Machine-learning estimates for real and hypothetical materials

Q: What does ML-DFT (r2SCAN) give for an isolated As solute atom in face-centered cubic Pt?
A: The impurity solution energy relative to its pure element is 0.2 eV.

Task: estimate the ML-hybrid DFT (HSE06) result for Mo2CF2 (P-3m1).
Answer: estimated band gap 0.5 eV

Task: estimate the ML-DFT (r2SCAN) result for Zn2PtAu3Ga4 (P-4m2).
Answer: estimated band gap 0.0 eV

Q: What does ML-DFT (r2SCAN) give for RhSb on Si(111), with segregated W?
A: The interfacial energy σ is 0.3 J/m2.

Q: What does ML-r2SCAN+rVV10 with HSE06 band edges give for Pd(001) on HfO2(101) (tetragonal zirconia structure)?
A: The electron barrier height is 3.0 eV.

Task: estimate the ML-r2SCAN+rVV10 result for ZrTiS4 (2L) (remark: this method failed a lab check).
Answer: ideal work of separation 0.30 J/m2

Task: estimate the ML-hybrid DFT (HSE06) result for SrCo2Sb2O7 (R-3c).
Answer: estimated band gap 3.6 eV

Task: estimate the ML-hybrid DFT (HSE06) result for BiHgO2Br (P21/m) (remark: without LO-TO splitting).
Answer: highest Γ-point phonon frequency 575 1/cm